ML-r2SCAN+rVV10 gives the (041) face of Y2HfTe4 (C2/m) a work function of 3.88 eV.
ML-r2SCAN+U gives C6H18N2O10Te2V2 (P21/c) a hole eff. mass of 9.2 m0.
ML-r2SCAN+rVV10 with HSE06 band edges predicts that I-42d MgGeP2(100) on C2/m Ga4GeO8(20-1), fit 2 has a valence band lineup (MgGeP2 measured from Ga4GeO8) of 3.13 eV.
ML-PBEsol+U gives CaZnO2 (P4/mmm) a static εr of 37.6.
ML-DFT-HSE06 gives LaTiTaO6 (Pna21) an estimated bandgap energy of 4.58 eV.
ML-r2SCAN+U gives Mg15V2O18 (C2/m) an electron effective mass of 22.2 m0.
ML-r2SCAN+rVV10 predicts that amorphous Ta41Y39Co20 oxide (remark: a learned potential made the glass) has an E of 106 GPa.
ML-r2SCAN+rVV10 predicts that Ir(001) on MoB(112) (α-MoB structure) (remark: this method failed a lab check) has a work of interfacial separation per unit area of 5.35 J m-2.
ML-DFT-r2SCAN gives amorphous Zn60Ga22In18 oxide (remark: a learned potential made the glass) a total dielectric constant (electronic + ionic) of 13.1.
ML-DFT-r2SCAN predicts that the (110) surface of TiInAlSi (I-4m2) has a surface energy of 0.95 J m-2.
ML-DFT-HSE06 gives CsTlOs2O8 (P21) an estimated bandgap energy of 2.08 eV.
ML-r2SCAN+rVV10 predicts that SrBiS2F (C2) has a hole eff. mass of 0.52 m0.